## K2GeSb2Se6 (P-3)
ML-r²SCAN+SOC results
CB spin-splitting coefficient α: 0.0000 eV Å

## RbInAl2I8 (P-3)
ML-r²SCAN+SOC results
CB spin-splitting coefficient α: 0.0000 eV Å

## Cs3RbLiBi2Cl11 (P-3m1, no. 164)
ML-r²SCAN+SOC results
CB spin-splitting coefficient α: 0.0000 eV Å

## barium lithium nickel fluoride BaLi2NiF6 (C2/m, no. 12)
ML-r²SCAN+SOC results
CB spin-splitting coefficient α: 0.0000 eV Å

## rubidium gallium telluride RbGaTe2 (C2/c, no. 15)
ML-r²SCAN+SOC results
CB spin-splitting coefficient α: 0.0000 eV Å

## cesium calcium magnesium antimonide Cs2CaMgSb2 (P-4m2, no. 115)
ML-r²SCAN+SOC results
CB spin-splitting coefficient α: 0.1058 eV Å

## GeLaSe2 (Pnma, no. 62)
ML-r²SCAN+SOC results
CB spin-splitting coefficient α: 0.0000 eV Å

## TaAlGa2O8 (Pc)
ML-r²SCAN+SOC results
CB spin-splitting coefficient α: 0.0833 eV Å

## Rb8As2Te (Immm, no. 71)
ML-r²SCAN+SOC results
CB spin-splitting coefficient α: 0.0000 eV Å

## SbOI (C2/m, no. 12)
ML-r²SCAN+SOC results
CB spin-splitting coefficient α: 0.0000 eV Å

## rubidium lithium actinium antimonide RbLi2AcSb2 (P-3m1, no. 164)
ML-r²SCAN+SOC results
CB spin-splitting coefficient α: 0.0000 eV Å

## rubidium zinc aluminum oxide Rb3ZnAl5O10 (P2_1/c, no. 14)
ML-r²SCAN+SOC results
CB spin-splitting coefficient α: 0.0000 eV Å